Machine-learning estimates, not calculations

## zincite (ZnO), complex of substitutional chlorine on the oxygen sublattice and substitutional niobium on the zinc sublattice
ML-estimated HSE06 results
remark: shallow levels aren't counted
E_C − ε(+4/+3): 1.36 eV

## zinc-blende AlAs in F-43m, C substituting for As paired with a single Nb atom replacing Al at nearest-neighbour distance
surrogate HSE06 results
remark: shallow levels aren't counted
transition level below conduction band (+1/0): 1.11 eV